Properties predicted by machine learning for materials that may not exist (not calculations):

[ML-r2SCAN] Dy₂Ni₃B₆ (Cmmm, No. 65): elastic constant C11 = 385 GPa
[ML-r²SCAN+U] BaCaGa₄Se₈O₂₄ (P1, No. 1): elastic constant C11 = 113 GPa
[ML-r²SCAN+U] Ba₂SnF₆ (I4/mmm, No. 139): elastic constant C11 = 94 GPa
[ML-r²SCAN+rVV10 and r²SCAN] In₂Se₅ (Cc, No. 9): elastic constant C11 = 39 GPa